Surrogate-model predictions

ML-hybrid DFT (HSE06) run on 4H-SiC (P6_3mc, no. 186), O on the C site paired with Ga on the C site finished: binding energy (positive if they attract) (Ga_C(-1) + O_C(+2) → Ga_C–O_C(+1)) = 1.47 eV
estimated hybrid DFT (HSE06) run on beta-Ga2O3 (C2/m, no. 12), C at an interstitial site paired with Li on the Ga site finished: binding energy (positive if they attract) (Li_Ga(0) + C_i(+2) → Li_Ga–C_i(+2)) = 2.5 eV
ML-hybrid DFT (HSE06) run on zircon-type HfSiO4, Hf monovacancy paired with Y on the Si site finished: binding energy (positive if they attract) (Y_Si(-1) + v_Hf(-2) → Y_Si–v_Hf(-3)) = 1.09 eV
ML-estimated hybrid DFT (HSE06) run on alpha-SnO (P4/nmm), B on Sn's site next to K on Sn's site finished: binding energy (positive if they attract) (B_Sn(+1) + K_Sn(-1) → B_Sn–K_Sn(0)) = 0.87 eV
estimated hybrid DFT (HSE06) run on HfZrO4 (Pc), Al on Hf's site next to W on Hf's site, an ordered alloy finished: binding energy (positive if they attract) (Al_Hf(-1) + W_Hf(0) → Al_Hf–W_Hf(-1)) = 0.07 eV
surrogate hybrid DFT (HSE06) run on GaN, H at an interstitial site paired with W on the Ga site finished: binding energy (positive if they attract) (Fermi level at the conduction band's bottom) = 1.11 eV
ML-estimated hybrid DFT (HSE06) run on diamond-cubic Ge (Fd-3m), Pd on Ge's site next to Si on Ge's site finished: binding energy (positive if they attract) (Pd_Ge(-1) + Si_Ge(0) → Pd_Ge–Si_Ge(-1)) = 0.01 eV
surrogate hybrid DFT (HSE06) run on theta-Al2O3 (C2/m, no. 12), Cu at an interstitial site paired with Sn on the Al site finished: binding energy (positive if they attract) (Sn_Al(-1) + Cu_i(+1) → Sn_Al–Cu_i(0)) = 1.2 eV
surrogate hybrid DFT (HSE06) run on HfO2 (Pca2_1, no. 29), Te on the O site paired with Sc on the Hf site finished: binding energy (positive if they attract) (Fermi level at the host's own trapped hole's level) = 1.86 eV
estimated hybrid DFT (HSE06) run on ZnO, O monovacancy paired with Ca on the Zn site finished: binding energy (positive if they attract) (Fermi level at mid-gap) = 0.09 eV
ML-hybrid DFT (HSE06) run on Cu2O (Pn-3m), interstitial Cl next to interstitial Ni finished: binding energy (positive if they attract) (Cl_i(0) + Ni_i(0) → Cl_i–Ni_i(0)) = 0.79 eV
surrogate hybrid DFT (HSE06) run on BN (F-43m), As on B's site next to Li on B's site finished: binding energy (positive if they attract) (As_B(+2) + Li_B(-2) → As_B–Li_B(0)) = 2.94 eV
ML-estimated hybrid DFT (HSE06) run on InP, Fe at an interstitial site paired with Be at an interstitial site finished: binding energy (positive if they attract) (Fermi level at the valence band's top) = -0.7 eV
ML-hybrid DFT (HSE06) run on α-quartz SiO2 (P3_221, no. 154), Fe at an interstitial site paired with As on the Si site finished: binding energy (positive if they attract) (between neutral defects) = 2.34 eV
ML-predicted hybrid DFT (HSE06) run on AlN, Ni at an interstitial site paired with Mn on the Al site finished: binding energy (positive if they attract) (Mn_Al(0) + Ni_i(+1) → Mn_Al–Ni_i(+1)) = 0.88 eV
surrogate hybrid DFT (HSE06) run on GaP, Co at an interstitial site paired with As on the Ga site finished: binding energy (positive if they attract) (As_Ga(+2) + Co_i(+1) → As_Ga–Co_i(+3)) = -0.88 eV